# Values estimated by a neural network for real and hypothetical materials

| Crystal | Space group | Theory | Elastic constant C12 [GPa] |
|---|---|---|---|
| Y₉Al₂V₄CuAu₂ | No. 139 | ML-r2SCAN | 44 |